NbPS (space group P2<sub>1</sub>3, No. 198), temperature: 300 K by ML-r2SCAN meta-GGA -> median mean free path Λ of thermal energy carriers 93 nm